# Properties predicted by machine learning for known or invented materials (not first-principles results)

At the ML model of a dielectric-dependent hybrid + spin-orbit coupling level, the BiScO3/KTaxNb1−xO3 (x = 0.25) interface on KTaO3(001) (remark: this method failed a lab check) shows a hole barrier from the first layer into the second of 0.70 eV.